| Formula | Space group | System | Functional | Antisite pair formation energy (nearby sites) [eV] |
|---|---|---|---|---|
| Cu3ScS4 | I-42m | Cu and Sc on each other's sites, charge: 0 | ML-r²SCAN+rVV10 | 0.2 |
| S4SiSn | P-1 | pair of Sn_Si and Si_Sn antisite defects, charge: 0 | ML-r2SCAN | 1.5 |
| NiP2O6 | P-1 | Ni and P on each other's sites, charge: 0 | ML-r²SCAN+U | 4.1 |
| Au3Ta5 | I4/mcm | pair of Au_Ta and Ta_Au antisite defects, charge: 0 | ML-r2SCAN | 1.0 |
| Cu2TiO4 | Pnma | Cu and Ti on each other's sites, charge: 0 | ML-r2SCAN | 1.8 |
| MgRh4Zn7 | P-1 | Rh and Mg on each other's sites, charge: 0 | ML-r2SCAN | 1.2 |
| Ge8NiRu7Si8 | Fm-3m | pair of Ru_Ni and Ni_Ru antisite defects, charge: 0 | ML-r2SCAN | 0.3 |
| B3RhTh3 | Cmcm | pair of Th_Rh and Rh_Th antisite defects, charge: 0 | ML-r2SCAN | 3.1 |
| LaNiSb2 | P4/nmm | Ni and Sb on each other's sites, charge: 0 | ML-r²SCAN+rVV10 | 2.6 |
| Al4As2LiNi | R-3m | pair of Al_Li and Li_Al antisite defects, charge: 0 | ML-r2SCAN | 1.3 |
| CCrMg6Ru2Sc9Si4 | P4/mmm | pair of Sc_Ru and Ru_Sc antisite defects, charge: 0 | ML-r2SCAN | 2.3 |
| Ga2KO4Rb | P2/m | pair of K_Ga and Ga_K antisite defects, charge: 0 | ML-r2SCAN | 3.4 |
| AsCTi2 | P63/mmc | pair of As_Ti and Ti_As antisite defects, charge: 0 | ML-r2SCAN | 6.1 |
| Cu3F16Mg4Ni | Fdd2 | pair of Mg_Ni and Ni_Mg antisite defects, charge: 0 | ML-r2SCAN | 0.0 |
| CrMgS4V | Imma | pair of Mg_Cr and Cr_Mg antisite defects, charge: 0 | ML-r2SCAN | 0.6 |
| Y2IrInC | P4/mmm | Ir and Y on each other's sites, charge: 0 | ML-r2SCAN | 4.7 |
| Nb12Fe3Co4Ru14 | R-3m | Ru and Nb on each other's sites, charge: 0 | ML-r2SCAN | 0.1 |
| B6Ba3Ge2Te16 | P-1 | pair of B_Ge and Ge_B antisite defects, charge: 0 | ML-r2SCAN | 0.9 |
| MoIr2B | P21/c | B and Ir on each other's sites, charge: 0 | ML-r2SCAN | 3.7 |
| Al11Ca4Pd15Sr2 | I4/mmm | pair of Al_Pd and Pd_Al antisite defects, charge: 0 | ML-r2SCAN | 0.9 |
| CaO8S2Zn | R-3 | pair of Ca_Zn and Zn_Ca antisite defects, charge: 0 | ML-r2SCAN | 1.5 |
| Nd3IrO7 | Pm | Ir and Nd on each other's sites, charge: 0 | ML-r2SCAN | 2.9 |
| Ba2FeUO6 | Immm | Fe and U on each other's sites, charge: 0 | ML-r²SCAN+U | 1.7 |
| As2Ba3NiO9 | P63/mmc | pair of Ni_As and As_Ni antisite defects, charge: 0 | ML-r²SCAN+U | 2.6 |
| Mg5Ga3 | I4/mcm | Ga and Mg on each other's sites, charge: 0 | ML-r2SCAN | 0.7 |
| Bi5In2OPr5Te | P4/mmm | pair of Bi_In and In_Bi antisite defects, charge: 0 | ML-r2SCAN | 0.5 |
| B2Hf3 | P4/mbm | pair of B_Hf and Hf_B antisite defects, charge: 0 | ML-r2SCAN | 8.2 |
| GeSb3Te6 | P21/m | pair of Ge_Te and Te_Ge antisite defects, charge: 0 | ML-r²SCAN+rVV10 | 0.7 |
| Sr5Li3HfRuO9 | I4/m | Sr and Ru on each other's sites, charge: 0 | ML-r2SCAN | 3.9 |
| La2O5Zr | Pnma | pair of La_Zr and Zr_La antisite defects, charge: 0 | ML-r2SCAN | 1.9 |
| Ti6Pd6Rh3Au10 | P3m1 | Rh and Ti on each other's sites, charge: 0 | ML-r2SCAN | 0.5 |
| Fe6Ge4Sc | R-3m | pair of Fe_Ge and Ge_Fe antisite defects, charge: 0 | ML-r2SCAN | 2.0 |